Surrogate-model predictions

W substituting for Hf next to Li at an interstitial site in m-HfO2 was studied in ML-predicted HSE06 (remark: shallow levels aren't counted), where its thermodynamic charge transition level (+2/+1) from the valence band equals 3.27 eV.
Within surrogate HSE06, an interstitial C atom in the first coordination shell of N on the O sublattice in β-Ga2O3 (remark: shallow levels aren't counted) is found to have a position of the 0/-1 level above the VBM of 3.95 eV.